Task: estimate the ML-r²SCAN result for the VZn3–InAlP2 (001) interface.
Answer: interface energy 0.61 J/m²

Task: estimate the ML-r²SCAN result for the Ti2AlN–N-terminated diamond (111) interface.
Answer: interface energy 1.51 J/m²

Task: estimate the ML-r²SCAN result for the interface between OsY and ZrO2 (remark: a learned potential made the glass; this method failed a lab check).
Answer: effective work function 3.55 eV

Q: What does ML-r²SCAN give for a neutral missing N atom (VN) in HfScN2 [#123] (N-rich regime)?
A: The formation energy is 4.36 eV.